Learned estimates of DFT results for known or invented materials (not simulated directly).

- Ca₆Gd₃Ru₃PtO₂₀ [P1̄]: ML-HSE06 estimated E_gap 1.83 eV
- non-crystalline Ta₀.₉K₀.₁OxNy (N/(N+O) = 0.67): ML-r²SCAN+rVV10 (remark: a learned potential made the glass) modulus of elasticity in tension 130 GPa